Surrogate-model predictions

Calculations on a C_i-Zr_Ga pair in GaN with estimated HSE06 (remark: shallow levels aren't counted) yield a (1+/0) thermodynamic transition level above the valence band edge of 2.24 eV.